tetragonal RhIrZnAl [P4mm, No. 99], interchange of one Al atom and one Zn atom, charge: 0
functional: ML-r²SCAN
formation energy of a close antisite pair: 0.2 eV

V3Co [Pm-3n], Co and V on each other's sites, charge: 0
functional: ML-r²SCAN
formation energy of a close antisite pair: 1.2 eV

orthorhombic CaCu4Si2 [Cmmm, No. 65], interchange of one Ca atom and one Si atom, charge: 0
functional: ML-r²SCAN
formation energy of a close antisite pair: 3.8 eV

trigonal Y7Sc4AsN12 [P3m1, No. 156], interchange of one Y atom and one As atom, charge: 0
functional: ML-r²SCAN
formation energy of a close antisite pair: 1.5 eV

triclinic Ca6Al2Zn7Pd3 [P-1, No. 2], interchange of one Pd atom and one Zn atom, charge: 0
functional: ML-r2SCAN+rVV10
formation energy of a close antisite pair: 0.2 eV

monoclinic copper metasilicate (CuSiO3) [C2/c, No. 15], interchange of one Si atom and one Cu atom, charge: 0
functional: ML-r²SCAN
formation energy of a close antisite pair: 3.4 eV

monoclinic Ca2ZnAsN [P2_1/m, No. 11], interchange of one Zn atom and one Ca atom, charge: 0
functional: ML-r²SCAN
formation energy of a close antisite pair: 3.0 eV

TaV16GaWC9 [Pmm2], Ga and C on each other's sites, charge: 0
functional: ML-r²SCAN
formation energy of a close antisite pair: 3.1 eV

tetragonal Ba3BN3 [P4/mmm, No. 123], interchange of one B atom and one N atom, charge: 0
functional: ML-r²SCAN
formation energy of a close antisite pair: 3.9 eV

trigonal Y2ThC2 [P-3m1, No. 164], interchange of one C atom and one Th atom, charge: 0
functional: ML-r²SCAN
formation energy of a close antisite pair: 8.0 eV

orthorhombic nickel molybdate (NiMoO4) [Cmmm, No. 65], interchange of one Ni atom and one Mo atom, charge: 0
functional: ML-r2SCAN+U
formation energy of a close antisite pair: 2.4 eV

hexagonal Ti3GeC2 [P6_3/mmc, No. 194], interchange of one Ge atom and one Ti atom, charge: 0
functional: ML-r²SCAN
formation energy of a close antisite pair: 4.9 eV

orthorhombic Sc2SiS [Cmcm, No. 63], interchange of one Sc atom and one Si atom, charge: 0
functional: ML-r²SCAN
formation energy of a close antisite pair: 5.1 eV

orthorhombic BaLu2Se4 [Pnma, No. 62], interchange of one Ba atom and one Lu atom, charge: 0
functional: ML-r²SCAN
formation energy of a close antisite pair: 2.4 eV

MnTi4S8 [C2/m], S and Ti on each other's sites, charge: 0
functional: ML-r²SCAN
formation energy of a close antisite pair: 4.9 eV

tetragonal Ag5B2P [I4/mcm, No. 140], interchange of one B atom and one Ag atom, charge: 0
functional: ML-r²SCAN
formation energy of a close antisite pair: 2.7 eV

trigonal CdZnSeS [P3m1, No. 156], interchange of one Cd atom and one Se atom, charge: 0
functional: ML-r2SCAN+rVV10
formation energy of a close antisite pair: 4.4 eV

tetragonal Zn5TeS4 [I-4m2, No. 119], interchange of one Te atom and one Zn atom, charge: 0
functional: ML-r²SCAN
formation energy of a close antisite pair: 5.2 eV

tetragonal HfGeTe [P4/nmm, No. 129], interchange of one Ge atom and one Te atom, charge: 0
functional: ML-r²SCAN
formation energy of a close antisite pair: 2.7 eV

cubic TaNbAg6S8 [P-43m, No. 215], interchange of one Ag atom and one Nb atom, charge: 0
functional: ML-r²SCAN
formation energy of a close antisite pair: 3.8 eV

La3Pt2Zn2Ta4 [Immm], Ta and Pt on each other's sites, charge: 0
functional: ML-r²SCAN
formation energy of a close antisite pair: 1.0 eV

trigonal Gd5As6P6Rh19 [P3, No. 143], interchange of one Rh atom and one Gd atom, charge: 0
functional: ML-r²SCAN
formation energy of a close antisite pair: 3.1 eV

orthorhombic CaBiZnVO6 [Pnma, No. 62], interchange of one V atom and one Ca atom, charge: 0
functional: ML-r²SCAN
formation energy of a close antisite pair: 3.4 eV

cubic TiNi2S4 [Fd-3m, No. 227], interchange of one Ti atom and one Ni atom, charge: 0
functional: ML-r2SCAN+U
formation energy of a close antisite pair: 1.1 eV

triclinic Gd8Y3Sc21O48 [P1, No. 1], interchange of one Sc atom and one Gd atom, charge: 0
functional: ML-r²SCAN
formation energy of a close antisite pair: 0.0 eV

NbNi2Al5 [I4/mmm], Nb and Ni on each other's sites, charge: 0
functional: ML-r²SCAN
formation energy of a close antisite pair: 2.0 eV

hexagonal LaRhSn [P-62m, No. 189], interchange of one Rh atom and one La atom, charge: 0
functional: ML-r²SCAN
formation energy of a close antisite pair: 3.5 eV

RhGe [Pnma], Rh and Ge on each other's sites, charge: 0
functional: ML-r²SCAN
formation energy of a close antisite pair: 2.7 eV

monoclinic lead pyrotantalate (Pb2Ta2O7) [C2, No. 5], interchange of one Pb atom and one Ta atom, charge: 0
functional: ML-r²SCAN
formation energy of a close antisite pair: 2.7 eV

CaB2S4 [Cccm], B and Ca on each other's sites, charge: 0
functional: ML-r²SCAN
formation energy of a close antisite pair: 5.6 eV

monoclinic Sc2V4In3C3 [C2/c, No. 15], interchange of one V atom and one In atom, charge: 0
functional: ML-r²SCAN
formation energy of a close antisite pair: 2.6 eV

Zr5Ni2Bi6Pd5 [R3m], Ni and Bi on each other's sites, charge: 0
functional: ML-r²SCAN
formation energy of a close antisite pair: 3.3 eV